Predictions of a model fitted to DFT for real and hypothetical materials:

## cubic SnN₂F₄ [I2₁3]
ML-r2SCAN+rVV10 results
formation energy: -1.8 eV per atom

## BL RhS₂
ML-r2SCAN+rVV10 results
remark: this method failed a lab check
work of separation: 0.61 J/m²

## orthorhombic BiZn₂VO₆ [Pnma], (3 0 1) surface, from the bulk band edges
ML-r2SCAN results
ionization potential: 6.9 eV

## amorphous Ti₉P
ML-r2SCAN+rVV10 results
remark: a learned potential made the glass
Young's modulus: 109 GPa

## tetragonal ZrPt₃As₂ [I4mm], (1 1 0) surface
ML-r2SCAN results
adsorption energy of OH by r2SCAN: -0.8 eV

## triclinic CsKRbI₃ [P1]
ML-r2SCAN+rVV10 results
hole mass: 4 m_e

## triclinic C₂₂H₃₀FeO₄ [P1̄], (1 1 0) surface
ML-r2SCAN+rVV10 results
surface energy: 0.1 J/m²

## hexagonal Hf₂NbB₆ [P6/mmm], (0001) surface
ML-RPBE results
adsorption energy of H by RPBE: -1.1 eV

## Ti₃Y deposited on SiO₂
ML-r2SCAN results
remark: a learned potential made the glass
unrelaxed work of separation: 3.3 J/m²

## monoclinic MnIn₂O₄ [C2]
ML-HSE06 results
estimated band gap: 1.5 eV

## FeAl2 [I4/mcm], (110) surface
ML-PBEsol results
work function: 4.4 eV

## RbNaPtO3 [P21/m]
ML-r2SCAN results
electronic permittivity by r2SCAN: 4.2

## monoclinic Ti₃O₃N₂ [Cm], substitutional F on the O site (FO)
ML-HSE06 results
remark: further charges may be stable
transition level above valence band (+1/0): 3.0 eV

## BeSiN₂(010) [Pna2₁]/Cu₂CdSnTe₄(001) [I4̄2m] interface
ML-r2SCAN+rVV10 results
remark: this method failed a lab check
work of separation: 0.7 J/m²

## TiB₂ on top of AlGaSb₂(110)
ML-r2SCAN results
interface energy: 2.0 J/m²

## Mn20AlB14 [Fm-3m]
ML-r2SCAN results
bulk modulus: 177 GPa